| compound | space group | theory | result |
|---|---|---|---|
| As2 Rh9 Y1 | R3̄m | ML-r²SCAN | solar absorptance of an opaque sample 32.1 % |
| Ba6Y2Ga3BiTe15 | P-1 | ML-r²SCAN with spin–orbit coupling | r2SCAN band gap with spin-orbit coupling 1.14 eV |